Estimates for ideal, clean interfaces

crystal & functional & remark & work of separation [J/m2] \\
\hline
P4/nmm TaMoN(001) on Fm-3m PtIn2(110) & surrogate r2SCAN+rVV10 & - & 1.4 \\
TiSi$_2$ (001) [Fddd]/SrMg$_2$Sb$_2$ (0001) interface & surrogate r2SCAN+rVV10 & this method failed a lab check: work of separation & 1.6 \\
PdHg (101)/Si$_2$N$_2$O (110) interface & surrogate r2SCAN+rVV10 & this method failed a lab check: work of separation & 1.3 \\
Fe$_4$N (100)/SnSb$_2$Te$_4$ (0001) interface & surrogate r2SCAN+rVV10 & this method failed a lab check: work of separation & 1.9 \\
CdTe (100)/HfPdSn (100) interface & surrogate r2SCAN+rVV10 & - & 1.9 \\
MgPd (110)/hexagonal NbN (10$\bar{1}$0) interface & surrogate r2SCAN+rVV10 & - & 1.9 \\
RuAl (111)/Cs$_2$PbCl$_6$ (110) interface & surrogate r2SCAN+rVV10 & this method failed a lab check: work of separation & 1.6 \\
Fm-3m PbSe(110) on F-43m NbRuSb(110) & surrogate r2SCAN+rVV10 & - & 2 \\